- Te3W4SeO24 [No. 148]: ML-r2SCAN F_vib including zero-point energy at 200 K 63.5 meV per atom
- RbBiSiO4 [No. 11]: ML-r2SCAN predicted band gap including spin-orbit coupling 3.54 eV
- PC12Se3S7 [Pc]: ML-r2SCAN F_vib including zero-point energy at 200 K 81.7 meV per atom
- YbIrIn [No. 189]: ML-r2SCAN Im ε_inter at ħω = 5 eV 5.67
- C14H26CdN2F14S2 [No. 2]: ML-r2SCAN+rVV10 E_CB2 − E_CB1 0.10 eV
- Rh4In [No. 12]: ML-r2SCAN universal elastic anisotropy index 0.46
- La3AlN4(11-1) slab [No. 8], from the bulk band edges: ML-r2SCAN E_vac − E_CBM 1.41 eV
- Ac2SbH2I [P-3m1]: ML-r2SCAN shifted to the HSE06 gap birefringence value (Δn) at λ = 589 nm 0.133